| crystal | symmetry | case | functional | remark | result |
|---|---|---|---|---|---|
| two-layer SrGa2Se4 | - | - | ML-r2SCAN+rVV10 | this method failed a lab check | work of adhesion (W_ad) 0.269 J m-2 |
| CsPaF6 | R-3, no. 148 | - | ML-r2SCAN | without LO-TO splitting | highest phonon wavenumber at q = 0 (without LO–TO splitting) 591 1/cm |
| CuAu2O4 | P21/c, no. 14 | - | ML-HSEsol | without LO-TO splitting | highest phonon wavenumber at q = 0 (without LO–TO splitting) 682 1/cm |
| InGaP (In fraction 0.9375)/Al0.75Ga0.25As0.5625Sb0.4375 heterojunction (substrate: GaSb(001)) | - | - | ML-HSE06 + spin-orbit coupling | this method failed a lab check | CBO (Al0.75Ga0.25As0.5625Sb0.4375 − In0.9375Ga0.0625P) 0.62 eV |
| InGaMoO6 | P-1 | - | ML-HSE06 | - | high-frequency dielectric constant 4.68 |
| amorphous Te69Si19Ge12 oxide | - | - | ML-r2SCAN with HSE06's shift | a learned potential made the glass; this method failed a lab check | estimated Tauc band gap 3.73 eV |
| P4/nmm BiOCl(001) on I41/a SrWO4(001) | - | - | ML-r2SCAN+rVV10 with HSE06 band edges | - | VBO (BiOCl − SrWO4) 0.00 eV |
| Ca3TlN3 | P21/c, no. 14 | - | ML-HSE06 | - | high-frequency dielectric constant 6.51 |
| FrSO3I | P21/c, no. 14 | - | ML-r2SCAN | - | m_e* 1.53 m0 |
| Fr2TlRhF6 | Fm-3m, no. 225 | - | ML-r2SCAN | - | m_e* 1.78 m0 |
| FrDySe2 | R-3m | (11-20) surface, from the bulk band edges | ML-HSE06 | 4f levels left out | ionization potential 4.75 eV |
| (011) HfNa2N surface | C2221, no. 20 | - | ML-r2SCAN | - | surface formation energy 0.44 J m-2 |